Estimated by a model fitted to DFT

Mg (10-10) deposited on CoSn2 (110) | ML-estimated r2SCAN+rVV10 | interface separation energy: 1.7 J/m^2